Predictions of a model fitted to DFT for real and hypothetical materials.

Calculations on Ni3Hg2Sn (space group Fmm2) with ML-r²SCAN yield a bulk modulus under hydrostatic loading of 120 GPa.